Machine-learning estimates, not calculations

film of orthorhombic Ti<sub>3</sub>B<sub>4</sub>(001) on hexagonal Mg(0001) by estimated r2SCAN+rVV10 => work of separation 1.88 J/m²
film of hexagonal MoN(11-20) on tetragonal AlGaAs<sub>2</sub>(100) [zincblende (110)] by estimated r2SCAN+rVV10 (remark: this method failed a lab check: work of separation) => work of separation 1.82 J/m²